# Values estimated by a neural network for real and hypothetical materials

elemental ruthenium in P6_3/mmc, dilute Au dopant by ML-DFT-r2SCAN -> enthalpy of dissolution of the solute from its elemental form 1.5 eV
4H-SiC(000-1) contacted by Ta2Co by ML-r2SCAN with HSE06 band edges (remark: this method failed a lab check) -> electron Schottky barrier 1.5 eV
monolayer ZrSe2 supported on TiN(100) by ML-r2SCAN+rVV10 with HSE06 band edges (remark: this method failed a lab check) -> electron Schottky barrier 0.2 eV
Ti4Mn2In5 in P2/m by ML-DFT-r2SCAN -> elastic shear modulus 55 GPa
monolayer Bi2Se3 supported on Ca2N by ML-r2SCAN+rVV10 -> work of adhesion W_adh for rigid separation 2.8 J/m^2
FrLiAl4Sb2Te4 in I-4m2, Li on Sb's site, in the growth that favours it most by ML-r2SCAN with HSE06 band edges (remark: further charges may be stable) -> defect formation enthalpy with the Fermi energy at midgap 1.9 eV
InAs in F-43m, Mg on In's site by an ML model of the study of a defect (r2SCAN+rVV10, against HSE06's band edges) (remark: further charges may be stable) -> E_form (mid-gap Fermi level, growth conditions favoring the defect) 0.6 eV
Pd2Mg2Sn in C2/c, (11-1)-oriented surface by ML-RPBE -> RPBE adsorption energy of H -0.1 eV
film of pyrite-type RuTe2(100) on cubic SrTiO3(100) by ML-r2SCAN+rVV10 with HSE06 band edges -> ΔEv (RuTe2 relative to SrTiO3) 0.9 eV
In0.25Al0.75As0.4375P0.5625/In0.125Al0.875As0.25Sb0.75 heterojunction, strained to In0.8125Ga0.1875P (001) by ML-HSE06 + spin-orbit coupling (remark: this method failed a lab check) -> ΔEc (In0.125Al0.875As0.25Sb0.75 relative to In0.25Al0.75As0.4375P0.5625) 0.2 eV
BiTi4S8 in F-43m by ML-optB86b-vdW -> estimated bandgap energy 0.0 eV
YZr6InGa5Pd2 in P-31m by ML-DFT-r2SCAN -> Drude plasma energy ħΩ_p 2.2 eV
Zn3In2F8 in C2/m, F-site vacancy by ML-DD-RSH-CAM (remark: further charges may be stable) -> (1+/0) charge transition level above the VBM 3.4 eV
KTb2CuS4 in I-42d by ML-DFT-HSE06 -> optical dielectric constant 5.7
Sm2RhGe3 in Ima2 by ML-DFT-r2SCAN -> intrinsic resistivity at 300 K 66 μΩ-cm
MoCoP in Pnma, (111)-oriented surface by ML-DFT-r2SCAN -> surface energy γ 2.3 J/m^2